Machine-learning estimates, not calculations

ML-predicted r2SCAN+rVV10 run on monoclinic NbAs2(001)/orthorhombic Ge2ON2(010) interface (remark: this method failed a lab check: work of separation) finished: work of separation per unit area = 2.75 J m-2
ML-predicted r2SCAN+rVV10 run on C2/m CuAl(10-1) on Pm-3m ScRh3(100) finished: work of separation per unit area = 4.82 J m-2
ML-predicted r2SCAN+rVV10 run on hexagonal NbN(10-12)/half-Heusler VFeSb(100) interface (remark: this method failed a lab check: work of separation) finished: work of separation per unit area = 4.02 J m-2
ML-predicted r2SCAN+rVV10 run on pyrochlore Bi2Ru2O7(111)/trigonal SiTe2(0001) interface finished: work of separation per unit area = 0.88 J m-2
ML-predicted r2SCAN+rVV10 run on Fm-3m LuS(100) on I-43m Ca4Al6O13(100) (remark: this method failed a lab check: work of separation) finished: work of separation per unit area = 1.35 J m-2
ML-predicted r2SCAN+rVV10 run on fcc Al(110)/rhombohedral TlBiS2(10-14) interface (remark: this method failed a lab check: work of separation) finished: work of separation per unit area = 1.01 J m-2
ML-predicted r2SCAN+rVV10 run on antifluorite Ir2P(100)/hexagonal ScB2(11-20) interface finished: work of separation per unit area = 5.7 J m-2
ML-predicted r2SCAN+rVV10 run on hexagonal TaB2(0001)/rhombohedral RbHoO2(10-11) interface (remark: this method failed a lab check: work of separation) finished: work of separation per unit area = 0.86 J m-2
ML-predicted r2SCAN+rVV10 run on tetragonal ZnSiAs2(100)/tetragonal BaTiO3(100) interface finished: work of separation per unit area = 0.4 J m-2
ML-predicted r2SCAN+rVV10 run on Ba(110) bonded to LaScO3(001) (remark: this method failed a lab check: a work of adhesion's change between two substrates) finished: interface separation energy = 0.8 J m-2
ML-predicted r2SCAN+rVV10 run on rutile IrO2(110)/tetragonal MoO2(001) interface finished: work of separation per unit area = 1.88 J m-2
ML-predicted r2SCAN+rVV10 run on P-3m1 TiS2(0001) on F-43m BAs(111)A finished: work of separation per unit area = 1.73 J m-2
ML-predicted r2SCAN+rVV10 run on tetragonal Hf3Te2(001)/fcc Cu(111) interface finished: work of separation per unit area = 0.95 J m-2
ML-predicted r2SCAN+rVV10 run on Pm-3m TaIr3(111) on Fm-3m Ca(100) finished: work of separation per unit area = 2.62 J m-2
ML-predicted r2SCAN+rVV10 run on orthorhombic Au2O3(110)/monoclinic ZnAs2(100) interface finished: work of separation per unit area = 2.68 J m-2
ML-predicted r2SCAN+rVV10 run on cubic SrHg(110)/trigonal CaMg2Sb2(0001) interface (remark: this method failed a lab check: work of separation) finished: work of separation per unit area = 0.94 J m-2
ML-predicted r2SCAN+rVV10 run on tetragonal ZrS(001)/monoclinic SrBi2O4(100) interface (remark: this method failed a lab check: work of separation) finished: work of separation per unit area = 0.38 J m-2
ML-predicted r2SCAN+rVV10 run on Sb(0001) bonded to MgB2(10−11) (remark: this method has passed no lab check, and failed one on pairs that react) finished: interface separation energy = 0.9 J m-2
ML-predicted r2SCAN+rVV10 run on orthorhombic PdGe(011)/α-MoGe2(100) interface finished: work of separation per unit area = 2.48 J m-2
ML-predicted r2SCAN+rVV10 run on Cmcm CaAg(010) on P63/mmc Tm(0001) finished: work of separation per unit area = 1.54 J m-2
ML-predicted r2SCAN+rVV10 run on P3121 GeO2(01-11) on Fmmm Cs2P3(001) finished: work of separation per unit area = 0.97 J m-2
ML-predicted r2SCAN+rVV10 run on Pm-3m VRh3(110) on Pm-3m ScAl3(100) finished: work of separation per unit area = 4.8 J m-2
ML-predicted r2SCAN+rVV10 run on hexagonal V2AlC(0001)/hexagonal WN(0001) interface finished: work of separation per unit area = 7.36 J m-2
ML-predicted r2SCAN+rVV10 run on monoclinic HfTe3(001)/perovskite KMgH3(110) interface (remark: this method failed a lab check: work of separation) finished: work of separation per unit area = 0.33 J m-2
ML-predicted r2SCAN+rVV10 run on cubic Ba3SnO(110)/cubic KTaO3(110) interface (remark: this method failed a lab check: work of separation) finished: work of separation per unit area = 0.89 J m-2
ML-predicted r2SCAN+rVV10 run on hexagonal Hf5Ge3(10-10)/cubic Si(100) interface (remark: this method failed a lab check: work of separation) finished: work of separation per unit area = 3.12 J m-2
ML-predicted r2SCAN+rVV10 run on rock-salt TbTe(100)/trigonal Tm2O2S(0001) interface (remark: this method failed a lab check: work of separation) finished: work of separation per unit area = 1.1 J m-2
ML-predicted r2SCAN+rVV10 run on η′-Cu6Sn5(100)/L12 Ni3Si(110) interface finished: work of separation per unit area = 3.44 J m-2
ML-predicted r2SCAN+rVV10 run on L10 NbIr(101)/WC-type MoP(10-11) interface finished: work of separation per unit area = 4.16 J m-2
ML-predicted r2SCAN+rVV10 run on hexagonal NbN(10-10)/L12 CuAu3(110) interface finished: work of separation per unit area = 1.82 J m-2
ML-predicted r2SCAN+rVV10 run on C15 ScNi2(110)/cubic Cu3NbS4(110) interface (remark: this method failed a lab check: work of separation) finished: work of separation per unit area = 2.28 J m-2
ML-predicted r2SCAN+rVV10 run on hexagonal SrCuAs(10-10)/orthorhombic PtGeSe(010) interface finished: work of separation per unit area = 1.04 J m-2